Crystal; Symmetry; Functional; Result
Cs2SrCo3F12; C2/m; ML-r2SCAN+U shifted to the HSE06 gap; photon energy hν at the 10 per micron onset of direct absorption 3.63 eV
tetragonal Zr₆Hg₈Ge₄Mo₉C₁₂; P4/nmm, No. 129; ML-r²SCAN; DOS at EF 0.302 per eV per atom